Machine-learning estimates, not calculations

At the surrogate HSE06 level, Au on Si's site next to Au on Si's site in diamond cubic Si in Fd-3m (remark: shallow levels aren't counted) shows an ε(0/-1) − E_v of 0.67 eV.
According to surrogate HSE06, the C–Y complex (CN–YSi) in beta-Si3N4 in P63/m, #176 (remark: shallow levels aren't counted) has an ε(-1/-2) − E_v of 3.13 eV.
According to estimated HSE06, the S–Ta complex (SO–TaSn) in tetragonal rutile SnO2 (remark: shallow levels aren't counted) has an ε(+5/+3) − E_v of 0.64 eV.
According to surrogate HSE06, the P–vacancy complex (PHf–VO) in monoclinic HfO2 in P21/c, #14 (remark: shallow levels aren't counted) has an ε(+3/+1) − E_v of 3.41 eV.
According to ML-estimated HSE06, a vacancy of N next to interstitial C in wurtzite GaN in P63mc (remark: shallow levels aren't counted) has an ε(+3/+2) − E_v of 0.48 eV.
According to ML-estimated HSE06, the In–H complex (In_Zr–H_i) in monoclinic ZrO2 (remark: shallow levels aren't counted) has an ε(+1/0) − E_v of 0.38 eV.
At the ML-predicted HSE06 level, the N–vacancy complex (NO–VSi) in quartz (SiO2) in P3221, #154 (remark: shallow levels aren't counted) shows an ε(-3/-5) − E_v of 7.15 eV.
At the ML-predicted HSE06 level, the B–Hf complex (BCa–HfCa) in fluorite CaF2 (remark: shallow levels aren't counted) shows an ε(0/-1) − E_v of 8.15 eV.
At the ML-HSE06 level, Hf on Al's site next to Na on Al's site in θ-Al2O3 in C2/m (remark: shallow levels aren't counted) shows an ε(+1/0) − E_v of 0.83 eV.
At the ML-HSE06 level, Hf on Ga's site next to a vacancy of As in zinc-blende GaAs in F-43m (remark: shallow levels aren't counted) shows an ε(+2/0) − E_v of 0.43 eV.
According to estimated HSE06, the Cl–Ta complex (ClO–TaGa) in beta-Ga2O3 in C2/m, #12 (remark: shallow levels aren't counted) has an ε(+3/+2) − E_v of 2.86 eV.
At the ML-estimated HSE06 level, Al on Si's site next to O on Si's site in 4H-SiC in P63mc (remark: shallow levels aren't counted) shows an ε(0/-1) − E_v of 1.68 eV.
At the surrogate HSE06 level, the As–Ni complex (As_N–Ni_i) in wurtzite AlN in P63mc, #186 (remark: shallow levels aren't counted) shows an ε(+4/+3) − E_v of 0.06 eV.
According to ML-estimated HSE06, the Si–O complex (Si_Hf–O_i) in ordered Hf0.5Zr0.5O2 in Pc, #7 (an ordered alloy) (remark: shallow levels aren't counted) has an ε(+1/0) − E_v of 1.14 eV.
According to ML-HSE06, the Ti–W complex (TiLa–WLa) in A-type La2O3 (remark: shallow levels aren't counted) has an ε(-2/-3) − E_v of 4.79 eV.
According to ML-predicted HSE06, the I–C complex (I_O–C_i) in sinoite (Si2N2O) (remark: shallow levels aren't counted) has an ε(-1/-3) − E_v of 6.33 eV.
At the surrogate HSE06 level, C on W's site next to Si on W's site in 2H-WS2 in P63/mmc (remark: shallow levels aren't counted) shows an ε(-1/-2) − E_v of 0.69 eV.
At the ML-estimated HSE06 level, the Li–S complex (LiIn–SO) in bixbyite In2O3 (remark: shallow levels aren't counted) shows an ε(+4/+2) − E_v of 1.4 eV.
According to ML-estimated HSE06, the F–Li complex (F_S–Li_i) in cubic ZnS (remark: shallow levels aren't counted) has an ε(+2/0) − E_v of 2.07 eV.
At the estimated HSE06 level, the Ni–Y complex (NiMo–YMo) in molybdenite (MoS2) in P63/mmc, #194 (remark: shallow levels aren't counted) shows an ε(0/-1) − E_v of 0.06 eV.
According to ML-HSE06, C on N's site next to Mg on B's site in h-BN in P63/mmc (remark: shallow levels aren't counted) has an ε(+1/0) − E_v of 1.04 eV.
According to surrogate HSE06, the Ge–Sc complex (GeBe–ScBe) in wurtzite BeO in P63mc, #186 (remark: shallow levels aren't counted) has an ε(+3/+1) − E_v of 4.22 eV.
At the surrogate HSE06 level, the Be–N complex (BeGe–NO) in tetragonal GeO2 (remark: shallow levels aren't counted) shows an ε(+5/+4) − E_v of 0.23 eV.
According to estimated HSE06, interstitial Co next to interstitial N in diamond-cubic Ge in Fd-3m (remark: shallow levels aren't counted) has an ε(+1/0) − E_v of 0.12 eV.